Surrogate-model predictions

1. Pd3Sn(110) [Pm-3m] on top of Sr3SiO(100) [Pnma]: surrogate r2SCAN+rVV10 (remark: this method failed a lab check: work of separation) work of separation 2.28 J/m²
2. Ir2Si(010) [Pnma] on top of neodymium aluminate (10-14) [R-3c]: surrogate r2SCAN+rVV10 (remark: this method failed a lab check: work of separation) work of separation 1.65 J/m²
3. calcium hexafluoroplatinate (01-12) [R-3] on top of lanthanum rhodate (110) [Pnma]: surrogate r2SCAN+rVV10 work of separation 1.17 J/m²
4. beryllium telluride (110) [F-43m] on top of zinc tin phosphide (110) [I-42d]: surrogate r2SCAN+rVV10 work of separation 1.52 J/m²
5. P-6m2 ZrTe(10-11) on I4/m Nb5Te4(110): surrogate r2SCAN+rVV10 work of separation 1.43 J/m²
6. lanthanum monoselenide (100) [Fm-3m] on top of yttrium sesquicarbide (100) [I-43d]: surrogate r2SCAN+rVV10 work of separation 1.29 J/m²
7. Pm-3m CuAu3(110) on Pnma GdScO3(100): surrogate r2SCAN+rVV10 (remark: this method failed a lab check: work of separation) work of separation 1.61 J/m²
8. ruthenium(0001) [P63/mmc] on top of KTbS2(10-14) [R-3m]: surrogate r2SCAN+rVV10 (remark: this method failed a lab check: work of separation) work of separation 1.67 J/m²